# Learned estimates of DFT results for materials that may not exist (not calculations)

[ML-r2SCAN meta-GGA] Mo, dilute Ga impurity: E_sol relative to the pure solute element = -0.22 eV
[ML-r2SCAN meta-GGA] hexagonal Ti [P63/mmc], dilute Si impurity: E_sol relative to the pure solute element = -1.37 eV